Neural-network predictions for possibly hypothetical materials (not first-principles results).

[ML-r2SCAN with HSE06 band edges] Y2Au/GaP(100) stack (remark: this method failed a lab check): n-type SBH = 0.77 eV
[ML-r2SCAN+rVV10] Ag2TaSbO6 (Pbca): average electron effective mass = 0.40 mₑ
[ML-r2SCAN+rVV10] bilayer TaSe2Cl2 (remark: this method failed a lab check): separation work = 0.234 J m⁻²
[ML-r2SCAN+rVV10 with HSE06 band edges] tetragonal Ba3TiS5(001)/tetragonal CuInS2(110) heterojunction: valence band offset (Ba3TiS5 relative to CuInS2) = -0.13 eV
[ML-r2SCAN] a-Ta–Sr–Si–O (19.9 at.% Ta, 11.1 at.% Sr, 2.7 at.% Si and 66.3 at.% O) (remark: a learned potential made the glass): static dielectric constant = 14.5
[ML-RPBE] MgFeP (Pnma), (110) surface plane: energy of hydrogen adsorption with the revised Perdew–Burke–Ernzerhof (RPBE) functional = -0.47 eV
[ML-r2SCAN] Hf3Zr4Al8Co2Ir10 (I4/mmm): enthalpy of formation = -1.00 eV atom⁻¹
[ML-HSEsol] In4BiAs5 (R3m): predicted VBM–CBM gap = 0.10 eV
[ML-RPBE] Sc2NiAs (Pmmn), (110) surface plane: energy of adsorption of CO (GGA-RPBE) = -1.86 eV
[ML-r2SCAN] KZrTiPbO9 (Pm): predicted VBM–CBM gap = 0.80 eV
[ML-HSE06] Mg2HgZn2S5 (P321): predicted VBM–CBM gap = 2.54 eV
[ML-DD-RSH-CAM] PtC2O5 (P622), substitutional F on the O site (remark: further charges may be stable): (0/-) charge transition level above the VBM = 3.83 eV